Within ML-r2SCAN+rVV10 with HSE06 band edges, Im-3m W(100) on Pna21 ZnSiN2(100) (remark: this method failed a lab check) is found to have a ΦBn of 2.13 eV. CuNiCr2O8 (space group P-1) was studied in ML-GW (G0W0 from r2SCAN), where its estimated electronic band gap equals 1.70 eV. Within ML-r2SCAN+U, orthorhombic CaYMnCrO6 (space group Pnma, no. 62) is found to have a shear elastic modulus of 108 GPa. Within ML-r2SCAN+rVV10 with HSE06 band edges, Cd(0001) on ZrO2(110) (polar orthorhombic hafnia structure) is found to have a ΦBn of 1.93 eV. Within ML-hybrid DFT (HSE06), triclinic Cs4VTe2PS11 (space group P-1, no. 2) is found to have an optical dielectric constant of 4.33. Within ML-G0W0 with spin-orbit coupling, triclinic BaSr2Te2As2O10 (space group P1, no. 1) is found to have an estimated electronic band gap of 5.25 eV. An isolated Ti impurity in body-centered cubic Ru was studied in ML-DFT (r2SCAN), where its enthalpy of solution from the pure element equals -1.68 eV. Within ML-DFT (r2SCAN), a crystalline Mo3TaC4/a-ZrO2 stack, with 4.5 interfacial O atoms per nm² (remark: a learned potential made the glass) is found to have an unrelaxed W_sep of 3.25 J m-2. a (103)-oriented orthorhombic BaNi5P2 surface (space group Immm, no. 71) was studied in ML-DFT (r2SCAN), where its workfunction equals 3.47 eV. Within an ML model of a dielectric-dependent hybrid with spin–orbit coupling, a PbHfxGe1−xO3 (x = 0.75)/BiGaxLu1−xO3 (x = 0.5) heterostructure on a (001) NdScO3 substrate (remark: this method failed a lab check) is found to have a VBM of PbHf0.75Ge0.25O3 relative to BiGa0.5Lu0.5O3 of -0.15 eV. a (10-11)-oriented rhombohedral Y3Zn2Al7 surface (space group R-3m, no. 166) was studied in ML-DFT (r2SCAN), where its workfunction equals 3.57 eV. Within ML-r2SCAN+U, monoclinic KNiGa2(TiO4)3·2H2O (space group C2/c, no. 15) is found to have a shear elastic modulus of 44.1 GPa. Within ML-hybrid DFT (HSE06), Mg on Tm's site in Tm3B5O12 (space group Pmna) (remark: further charges may be stable; 4f levels left out) is found to have a (0/−) defect level above the top of the valence band of 0.64 eV. Within ML-r2SCAN+rVV10 with HSE06 band edges, V_Co in cubic In7CoP8 (space group F-43m, no. 216) (optimal growth conditions for forming the defect) (remark: further charges may be stable) is found to have an energy of defect formation with the Fermi level at the gap centre of 1.56 eV. monoclinic TaAs2PO8 (space group C2/c, no. 15) was studied in ML-HSEsol, where its formation enthalpy equals -2.06 eV/atom. a (0001)-oriented rhombohedral Bi6PuO12 surface (space group R-3, no. 148) (from the bulk band edges) was studied in ML-DFT (r2SCAN), where its ionization potential equals 5.46 eV. Within ML-DFT (r2SCAN), a (100)-oriented monoclinic BaTiGeO5 surface (space group C2/c, no. 15) (from the bulk band edges) is found to have an ionization potential of 6.47 eV. Within ML-r2SCAN+rVV10, a bilayer of Ni3Cl8 (remark: this method failed a lab check) is found to have an energy per unit area required to separate the layers of 0.237 J m-2. Within ML-r2SCAN+rVV10, trigonal Ta3Mn8Si (space group P3m1, no. 156) is found to have a K0 of 126 GPa. tetragonal CaMg8Rh4 (space group I4/mmm, no. 139) was studied in ML-DFT (r2SCAN), where its estimated electronic band gap equals 0.00 eV. Within ML-r2SCAN+rVV10, a neutral Ag vacancy in AgHg2GaTe4 (space group I-42m) (Ag-rich) is found to have a formation enthalpy of 0.44 eV. Within ML-r2SCAN+rVV10, Tl3YS3 (space group P21/m) is found to have a CBM effective mass of 0.44 m₀. Within ML-r2SCAN+rVV10, a-Ti0.59Ge0.32Ta0.09O2.04 (remark: a learned potential made the glass) is found to have an elastic modulus of 91 GPa. a (11-1)-oriented monoclinic CaNiTi2O6 surface (space group C2/c, no. 15) was studied in ML-r2SCAN+U, where its ionization potential equals 6.25 eV.